Within ML-r²SCAN, pyrochlore gadolinium zirconate (T/K = 300) is found to have a phonon thermal conductivity of the isotopically pure crystal of 1.63 W/(m·K). Ti and Ir on each other's sites in Ti3IrN (Imma) (charge: 0) was studied in ML-r²SCAN, where its formation energy of a pair of neighbouring anti-site defects equals 4.41 eV. A lithium antisite on the arsenic site in Li$_{4}$AsNb$_{3}$O$_{12}$ (#146) was studied in ML-HSE (remark: further charges may be stable), where its (+1/0) CTL above the VBM equals 1.45 eV. Within ML-r²SCAN, Al$_{10}$Co$_{15}$Si$_{5}$Pt$_{6}$ (#221) is found to have a ħω_p of 3.57 eV. Within an ML model of a learned potential, a-Si$_{0.9}$Sc$_{0.1}$O$_{1.95}$ is found to have a specific mass of 2.27 g cm⁻³. Within ML-r2SCAN+rVV10, 2L-V$_{2}$S$_{3}$ (remark: this method failed a lab check) is found to have a W$_{sep}$ of 0.356 J/m2. the BaGeO$_{3}$/K$_{0.5}$Ag$_{0.5}$Ta$_{0.25}$Nb$_{0.75}$O$_{3}$ heterojunction, strained to KTaO$_{3}$ (001) was studied in an ML model of a dielectric-dependent hybrid+SOC (remark: this method failed a lab check), where its conduction band discontinuity ΔE$_{c}$ (positive if higher in K$_{0.5}$Ag$_{0.5}$Ta$_{0.25}$Nb$_{0.75}$O$_{3}$) equals 1.14 eV. Within ML-r2SCAN+rVV10, Si$_{37}$As$_{34}$ (10$\bar{1}$0) (#143) is found to have a surface energy per unit area of 1.00 J/m2. Within ML-r²SCAN, a-Si$_{0.31}$Y$_{0.25}$B$_{0.23}$Al$_{0.21}$O$_{1.655}$ (remark: a learned potential made the glass) is found to have a dielectric constant κ (static) of 8.0. a-YSiMgTiO$_{x}$N$_{y}$ (Y:Si:Mg:Ti = 33:32:26:9, O:N = 69:31) was studied in ML-r²SCAN (remark: a learned potential made the glass), where its energy of formation per atom equals -2.63 eV atom⁻¹. TlBiO2 (R-3m) was studied in ML-r²SCAN, where its formation energy from the elements equals -0.95 eV atom⁻¹. Within ML-r2SCAN+rVV10, the (100) surface of Cd2ZnSe2Te (Cmc21) (from the bulk band edges) is found to have an ionization energy of 5.76 eV. RuB2 on c-BN(110) was studied in ML-r2SCAN with HSE06 band edges (remark: this method failed a lab check), where its n-SBH equals 2.84 eV. Within ML-r2SCAN+rVV10, a-Ca$_{0.4}$Si$_{0.4}$Y$_{0.2}$O$_{1.5}$ (remark: a learned potential made the glass) is found to have a ΔE$_{form}$ of -3.35 eV atom⁻¹. Within ML-r2SCAN+rVV10, P42/mnm TiO2(100) on P-3m1 MgCl2(0001) (remark: this method failed a lab check) is found to have an ideal work of separation of 0.19 J/m2. Within ML-r²SCAN, a-La$_{0.47}$Se$_{0.35}$S$_{0.18}$ (remark: a learned potential made the glass) is found to have a dielectric constant κ (static) of 22.3. Within ML-r²SCAN, CrIn$_{6}$Pt (#123) is found to have an incompressibility of 70 GPa. Within ML-r²SCAN, Ca2ZnTiS5 (Cmc21) (at 300 K) is found to have a phonon thermal conductivity of the isotopically pure crystal of 1.47 W/(m·K). Within ML-r²SCAN, Nb14MgSn (P4/mmm) is found to have an estimated band gap E$_{g}$ of 0.00 eV. Pb$_{2}$GeO$_{6}$ (#136) was studied in ML-r²SCAN, where its formation energy from the elements equals -1.22 eV atom⁻¹. Within ML-r2SCAN+rVV10, CuAlP$_{2}$Se$_{6}$ (#146) is found to have a directionally averaged lattice thermal conductivity κ$_{l}$ at 300 K for a monoisotopic composition (Peierls–Boltzmann equation, r2SCAN) of 2.14 W/(m·K). Within ML-r2SCAN with HSE06's shift, a-Zr$_{0.74}$Te$_{0.19}$Nb$_{0.07}$O$_{2.035}$ (remark: a learned potential made the glass; this method failed a lab check) is found to have an estimated optical band gap (Tauc) of 4.19 eV. The (01-1) surface of CaBi2B4O10 (P-1) (from the bulk band edges) was studied in ML-r²SCAN, where its ionization energy equals 6.41 eV. Within ML-r2SCAN+rVV10, LuBiSe$_{3}$ (110) (#215) (from the bulk band edges) is found to have an ionization energy of 5.73 eV. Ba$_{4}$TiN$_{4}$ (#2) was studied in ML-r²SCAN (remark: without LO-TO splitting), where its highest phonon wavenumber at q = 0 (without LO–TO splitting) equals 681 cm-1. Within ML-r²SCAN, Sc$_{3}$C (130) (#63) is found to have a WF of 3.23 eV. Ir(111) on TaN-terminated Ta$_{2}$N($\bar{1}$2$\bar{1}$1) was studied in ML-r2SCAN+rVV10 (remark: this method failed a lab check), where its ideal work of separation equals 5.29 J/m2. Within ML-r²SCAN, a PtGa$_{2}$/GaN(10$\bar{1}$0) stack is found to have a γ$_{int}$ of 1.44 J/m2. Within ML-r²SCAN, a neutral gallium monovacancy in Cu$_{2}$GaTe$_{3}$ (#9) (Ga-rich chemical potentials) is found to have a formation energy of 1.91 eV. Li$_{2}$Pd$_{2}$H$_{5}$ (100) (#64) was studied in ML-r²SCAN, where its WF equals 3.75 eV. Ba$_{5}$ZrTi$_{4}$O$_{15}$ (01$\bar{1}$2) (#166) was studied in ML-r²SCAN, where its ionization energy equals 5.26 eV. CsSeO2Cl (P21/m) was studied in ML-r²SCAN, where its formation energy from the elements equals -1.29 eV atom⁻¹.